Estimates for ideal, clean interfaces

According to estimated r2SCAN+rVV10, cubic NiMnSb (100) on bcc K (100) has a work of separation W_sep of 1.17 J m-2.
At the estimated r2SCAN+rVV10 level, P63/mmc NiAs(10-10) on Cmcm ScSi(010) shows a work of separation W_sep of 2.14 J m-2.
At the estimated r2SCAN+rVV10 level, Ti(0001) on SnO(001) (litharge structure) (remark: this method failed a lab check: a work of adhesion's change between two substrates) shows a work of separation W_sep of 1.49 J m-2.
At the estimated r2SCAN+rVV10 level, fluorite-type PrH2 (111) on orthorhombic ZrPtGe (101) shows a work of separation W_sep of 2.13 J m-2.
At the estimated r2SCAN+rVV10 level, hexagonal KSnAs (10-10) on tetragonal BaTiO3 (100) shows a work of separation W_sep of 0.95 J m-2.
At the estimated r2SCAN+rVV10 level, hexagonal NiSb (0001) on bcc Mo (110) shows a work of separation W_sep of 4.11 J m-2.
According to estimated r2SCAN+rVV10, tetragonal Ti2N (110) on tetragonal SrHCl (001) (remark: this method failed a lab check: work of separation) has a work of separation W_sep of 0.67 J m-2.
At the estimated r2SCAN+rVV10 level, orthorhombic NaAlF4 (010) on rhombohedral Sb2TeSe2 (0001) shows a work of separation W_sep of 0.22 J m-2.